Machine-learning estimates, not calculations

[ML-r²SCAN+rVV10] cubic NbO(100)/hexagonal Sr(10-10): ideal work of separation = 2.2 J/m²
[ML-r²SCAN+rVV10] AgMg(110) on W-ended W2B(001) (CuAl2 structure) (remark: this method has passed no lab check, and failed one on pairs that react): ideal work of separation = 3.3 J/m²
[ML-r²SCAN+rVV10] cubic Mo(110)/orthorhombic SiS2(010) (remark: this method failed a lab check: work of separation): ideal work of separation = 1.9 J/m²
[ML-r²SCAN+rVV10] cubic PdSb2(110)/cubic GaP(110) (remark: this method failed a lab check: work of separation): ideal work of separation = 1.2 J/m²
[ML-r²SCAN+rVV10] cubic HoRh(111)/tetragonal PbClF(001) (remark: this method failed a lab check: work of separation): ideal work of separation = 1.2 J/m²
[ML-r²SCAN+rVV10] cubic AgCl(100)/rhombohedral NaLuS2(10-14): ideal work of separation = 1.1 J/m²
[ML-r²SCAN+rVV10] WSi2(110) (molybdenum disilicide type) covered by Ca(111) (remark: this method has passed no lab check, and failed one on pairs that react): ideal work of separation = 2.2 J/m²
[ML-r²SCAN+rVV10] cubic Cs2PbCl6(100)/cubic La2Sn2O7(100): ideal work of separation = 0.6 J/m²